Estimates, from a fitted model

For each compound: ML-estimated phononic thermal conductivity [W/m·K]; ML-estimated volume per atom [Å³]; ML-estimated formation enthalpy [eV/atom]; ML-estimated Young's modulus E [GPa]
CsSrSb₂: 0.64 41 -0.77 27.6
Fe₃RhTe₂: 3.67 17.5 -0.19 75
LuNi0.9Rh0.1Pt: 3.53 16.5 -0.83 176
MnPAu: 3.34 16.4 -0.27 101
CoGaAs: 4.68 15.0 -0.35 154
AlSbPt₂: 3.21 17.5 -0.71 134
Gd2Mn3Cu9Sb7: 1.58 18.8 -0.33 96
Li2V9S11: 6.5 15.3 -1.19 118
Mn₇Ca₄Sb₈: 3.05 27 -0.56 63
Nd₀.₈₃₃Tb₀.₀₁₇Fe₄Sb₁₂: 1.21 22 -0.20 135
MgTe2Cu2 (Pnma): 0.90 22 -0.48 61
NiIn₃Nd₂: 2.69 24 -0.59 90
Ca₂.₁₉Y₁.₈₁Bi₃: 1.76 30 -0.99 68
Bi₂Cu₃S₂: 0.85 21 -0.22 34.1
Eu₀.₁₉₂Sr₀.₇₆₈Fe₄Sb₁₁.₉₄: 1.57 23 -0.20 119
Ce₀.₂₁₂₅Co₄Ho₀.₆₃₇₅Pd₁₂: 3.16 14.6 -0.18 168
Cu₃Rb₃P₂: 1.29 26 -0.37 30.3
Sb₂SeI: 0.69 33 -0.21 30.4
Nb₀.₈CoSb₀.₄As₀.₆: 4.77 16.0 -0.46 209
Ca0.91Lu3.09Bi3: 2.31 29 -0.88 76
Ce2Mn3Cu9N7: 3.64 12.2 -0.43 138
AgZn₄Ba₃Sb₅: 0.96 29 -0.67 64
ZnMg₂As₂ (No. 72): 1.96 21 -0.60 78
TiCoS: 11.9 13.1 -1.01 236